Surrogate-model predictions

Within ML-estimated r²SCAN+rVV10, monoclinic CuAl(11-2) on top of tetragonal Sn(110) is found to have an ideal work of separation of 2 J m-2.
Within ML-estimated r²SCAN+rVV10, hexagonal MnBi(10-10) on top of rhombohedral CuRhO2(01-12) (remark: this method failed a lab check: work of separation) is found to have an ideal work of separation of 1.7 J m-2.